Compound, Space group, System, Theory, Diffusion energy barrier [eV]
SiTiO3, Pnma, "Si migration by the vacancy mechanism, charge: 3, path: the easiest", ML-r²SCAN+U on a learned potential's paths, 1.62
GaMg₂CuSe₄, "Pmn2₁, orthorhombic", "Mg vacancy migration, ion charge: 1, path: the easiest", ML-HSE06 on a learned potential's paths, 0.76
hydronium nitrate, "Pna2₁, orthorhombic", "O vacancy migration, ion charge: 2, path: the easiest", ML-HSE06 on a learned potential's paths, 0.62
Co₉Nb₃Se₈O₄, "Cm, monoclinic", "O vacancy migration, path: the easiest", ML-r²SCAN on a learned potential's paths, 1.52